Surrogate-model predictions

| crystal | functional | remark | work of separation [J/m²] |
|---|---|---|---|
| TmTl (100) (Pm-3m)/MgTi2O5 (110) (Cmcm) stack | ML-estimated r²SCAN+rVV10 | this method failed a lab check: work of separation | 2.47 |
| CuZn (110) coating on Sb2O3 (100) (valentinite structure) | ML-estimated r²SCAN+rVV10 | this method failed a lab check: a work of adhesion's change between two substrates | 0.28 |